Estimated by a model fitted to DFT

We ran estimated r2SCAN+rVV10 on P63/mmc Ta3AlC2(0001) on Pm-3m HoTl(100) and found that its ideal work of separation is 3.51 J/m². When Fe(111) (Im-3m) grown on KNdTe2(0001) (R-3m) is calculated with estimated r2SCAN+rVV10 (remark: this method failed a lab check: work of separation), the ideal work of separation is 0.25 J/m².